Estimates, from a fitted model

# ML-estimated enthalpy of formation [eV/at.]; ML-estimated atomic volume [Å³]; ML-estimated nanoindentation hardness [GPa]
Rb3TbH6C6N6O3 -0.65 14.77 1.4
cubic N2Sr3 (Ia-3, no. 206) -0.69 23.0 3.3
Co2Sb -0.06 14.22 5.7
AsZr4 -0.70 21.0 7.4
BaO3 -1.63 15.58 2.7
Pr2Se2Te -2.06 30.0 2.3
SHg4F6 -1.43 16.90 1.0
HfPr2S14Y6 -2.29 21.8 3.7
MoS4Zn -0.62 23.3 2.3
C2HgMgO6 -1.71 10.58 3.5
Ca2EuF7 -4.17 13.66 3.7
Ti0.83Al0.17 -0.17 17.00 4.1
Fe5Ho3O12 -2.59 11.79 11
La0.25Sm0.75CoSe2.992 -1.25 21.6 3.4
AsBrO -0.94 22.8 1.1
N2Si2Te -0.85 17.03 9